Values estimated by a neural network for materials that may not exist (not simulated directly)

Crystal; Space group; Theory; E_vac − EF [eV]
PtAg2Er2Sr4(0 0 1) surface; Pnma, orthorhombic; ML-DFT (r2SCAN); 2.6
AgZr12Hf3(2 1 1) surface; I4/mcm, tetragonal; ML-DFT (r2SCAN); 3.6